Calculated results with some random noise added

{"formula": "HfO2", "sg": "Pca21", "case": "V_O defect and Y substituting for Hf side by side", "xc": "approximate HSE06", "charge-conserving binding energy for Y_Hf(0) + v_O(+2) → Y_Hf–v_O(+2) [eV]": 1}
{"formula": "wurtzite AlN", "case": "O_N substitution next to a vacant nitrogen site", "xc": "approximate HSE06", "remark": "O_N–v_N(+4) may not be converged", "pair binding energy at total charge +4 [eV]": -1.81}
{"formula": "wurtzite GaN", "case": "one C atom in place of a host N atom as a nearest neighbour of B on the Ga sublattice", "xc": "approximate HSE06", "remark": "B_Ga–C_N(+4) has rearranged away from the named sites; the host may rearrange around C_N(+3)", "binding energy of the complex formed via B_Ga(+1) + C_N(+3) → B_Ga–C_N(+4) [eV]": 1.94}
{"formula": "c-Si", "case": "nearest-neighbour pair of Au substituting for Si and an extra H atom between lattice sites", "xc": "approximate HSE06", "energy gain upon Au_Si(-1) + H_i(+1) → Au_Si–H_i(0) [eV]": 1.43}
{"formula": "α-Al2O3", "sg": "R-3c", "case": "nearest-neighbor pair of Ca replacing an Al atom and C substituting for O", "xc": "approximate HSE06", "fixed-charge binding energy (q = -1) [eV]": 0.01}
{"formula": "β-Ga2O3", "case": "F-on-O substitution directly beside the F-on-O substitution", "xc": "approximate HSE06", "pair binding energy at total charge +2 [eV]": -0.04}
{"formula": "monoclinic ZrO2", "sg": "P21/c", "case": "O interstitial with an extra O atom between lattice sites as its nearest neighbour", "xc": "approximate HSE06", "binding energy (positive if they attract) (O_i(-2) + O_i(-2) → O_i–O_i(-4)) [eV]": -0.15}
{"formula": "HfZrO4", "sg": "Pc", "case": "complex of a Si_Hf substitution and a vacant Zr site, an ordered alloy", "xc": "approximate HSE06", "remark": "Si_Hf–v_Zr(0) can rearrange into a lower defect; the host may rearrange around Si_Hf–v_Zr(0); Si_Hf–v_Zr can rearrange into a lower defect; v_Zr(0) can rearrange into a lower defect; the host may rearrange around v_Zr(0); v_Zr can rearrange into a lower defect", "binding energy in the neutral charge state [eV]": 0.25}